All results below come from a machine-learned surrogate that estimates what the named method would give; none is a calculation or measurement. Some random noise has been added.

The ML-predicted HSE06 defect-pair binding energy for Zr on the C sublattice and a single Sc interstitial in adjacent positions in the C (Fd-3m) lattice (remark: all defects neutral) is 3.2 eV.
For a defect pair in θ-Al2O3 with Cr at a site normally held by Al next to an extra Au atom between lattice sites, the ML-predicted HSE06 pair stabilization energy (energy saved by combining two neutral defects into a neutral complex) is 1.04 eV.
When a defect pair in θ-Al2O3 with Bi on the O sublattice next to an interstitial C atom (remark: all defects neutral) is treated with ML-predicted HSE06, the pairwise binding energy is 1.6 eV.
The short answer is that the ML-predicted HSE06 defect-pair binding energy (all species neutral, positive for attraction) for a complex of substitutional Mg on the La site and the C-on-O substitution at nearest-neighbour separation in rhombohedral LaAlO3 is 0.35 eV.
The defect-pair binding energy that ML-predicted HSE06 assigns to a vacancy on the O sublattice and one Cr atom in place of a host Zr atom side by side in ZrO2 (remark: all defects neutral) is 3.57 eV.
The predicted pair binding energy (neutral charge states, negative if unbound) for an interstitial Cl atom and the Zr interstitial in adjacent positions in the bulk 2H-WSe2 lattice, using ML-predicted HSE06, is 1.9 eV.
As for Hf at an interstitial site paired with As at a site normally held by Si at nearest-neighbour distance in 3C-SiC, the defect-pair binding energy (all species neutral, positive for attraction) with ML-predicted HSE06 comes out at about 1.21 eV.
If ML-predicted HSE06 is used for the first-neighbour pair formed by an interstitial Pt atom and Co at a site normally held by Ga in β-Ga2O3, the resulting defect binding energy (pair and separate parts all uncharged, positive means bound) is 0.8 eV.
In this work, the pair binding strength (energy by which the neutral pair lies below its separate neutral constituents) for the Zn interstitial and interstitial F side by side in GaN at the ML-predicted HSE06 level is 3.2 eV.
System: Br substituting for Sb and a single N interstitial in adjacent positions in the zinc-blende GaSb lattice (remark: all defects neutral); functional: ML-predicted HSE06; defect-pair binding energy: about 1.2 eV.
Next is La occupying one Mo site directly beside a single Au adatom in monolayer MoSe2, where ML-predicted HSE06 puts the complex binding energy (sum of the two neutral formation energies minus that of the neutral pair) at 1.22 eV.
Modelling a pair of adjacent defects in GaAs comprising Mn at an interstitial site and one Zr atom in an interstitial position with ML-predicted HSE06, one finds that the complex binding energy (sum of the two neutral formation energies minus that of the neutral pair) is 1.67 eV.
